These calculated values have been blurred a little, so none is exact

We ran approximate HSE06 on the nearest-neighbour pair of one Hf atom in place of a host Al atom and a single Ga atom replacing Al in 2H-AlN and found that its ε(0/-1) above the valence band maximum is 5.33 eV.
We ran approximate HSE06 on Cl at a site normally held by S and substitutional Cl on the S site side by side in bulk 2H-WS2 and found that its 0/-1 ionization level above the VBM is 1.42 eV.